Neural-network predictions for possibly hypothetical materials (not calculations).

The (0001) surface of Sc3InS6 [R3] was studied in ML-r2SCAN, where its surface energy σ equals 0.36 J/m^2.